Estimated by a model fitted to DFT

Pb(111)/MoO2(−101) stack by estimated r2SCAN+rVV10 (remark: this method has passed no lab check, and failed one on pairs that react) -> W_sep 0.57 J/m^2
Pm-3m Fe4N(100) on I41/a CaMoO4(101) by estimated r2SCAN+rVV10 (remark: this method failed a lab check: work of separation) -> W_sep 1.2 J/m^2
film of ZnO(0001)B on LaInO3(110) by estimated r2SCAN+rVV10 -> W_sep 1.45 J/m^2
film of tetragonal GeO2(100) on CuPN2(101) by estimated r2SCAN+rVV10 -> W_sep 1.26 J/m^2
film of Al(111) on ZrPtGe(100) by estimated r2SCAN+rVV10 -> W_sep 3.16 J/m^2
R-3 MgTiO3(0001) on R-3 ZnTiO3(0001) by estimated r2SCAN+rVV10 -> W_sep 2.48 J/m^2
film of tetragonal MoO2(101) on AlPO4(10-10) by estimated r2SCAN+rVV10 (remark: this method failed a lab check: work of separation) -> W_sep 1.4 J/m^2
film of NaLuS2(10-14) on VFeSb(110) by estimated r2SCAN+rVV10 -> W_sep 0.87 J/m^2
film of ScRh3(111) on PaIr3(111) by estimated r2SCAN+rVV10 -> W_sep 5.19 J/m^2
Pnma LaYO3(100) on Fddd Ag2SO4(011) by estimated r2SCAN+rVV10 -> W_sep 1.37 J/m^2
R-3m MoB2(10-14) on P63mc PbI2(0001) by estimated r2SCAN+rVV10 (remark: this method failed a lab check: work of separation) -> W_sep 0.5 J/m^2
P4/mcc NbTe4(110) on Pm-3m TiRe(110) by estimated r2SCAN+rVV10 -> W_sep 2.58 J/m^2
film of Nb5Se4(110) on PaIr3(110) by estimated r2SCAN+rVV10 -> W_sep 2.65 J/m^2
film of CuS2(110) on NbB(010) by estimated r2SCAN+rVV10 -> W_sep 4.05 J/m^2
film of Mo3Ge(100) on Ni3Ge(100) by estimated r2SCAN+rVV10 -> W_sep 5.23 J/m^2
film of SrZnF4(001) on CaO(100) by estimated r2SCAN+rVV10 -> W_sep 0.77 J/m^2
film of Co2FeAl(110) on Hf3Ge(110) by estimated r2SCAN+rVV10 -> W_sep 4.09 J/m^2
film of Sr2Si(100) on Al2Ge2O7(11-1) by estimated r2SCAN+rVV10 -> W_sep 1.53 J/m^2
film of LiTl(111) on RbH(100) by estimated r2SCAN+rVV10 (remark: this method failed a lab check: work of separation) -> W_sep 0.64 J/m^2
CuAu(101) on TaN(11−20) (ε-TaN structure) by estimated r2SCAN+rVV10 (remark: this method has passed no lab check, and failed one on pairs that react) -> W_sep 1.57 J/m^2
film of In(001) on CrB(111) by estimated r2SCAN+rVV10 -> W_sep 1.97 J/m^2
film of Nb4O5(201) on Rh2P(111) by estimated r2SCAN+rVV10 -> W_sep 2.02 J/m^2
Ni(001) on Sc2Si2O7(110) (thortveitite structure) by estimated r2SCAN+rVV10 (remark: this method failed a lab check: a work of adhesion's change between two substrates) -> W_sep 1.21 J/m^2
film of Sn(100) on FeSe2(101) by estimated r2SCAN+rVV10 (remark: this method failed a lab check: work of separation) -> W_sep 1.02 J/m^2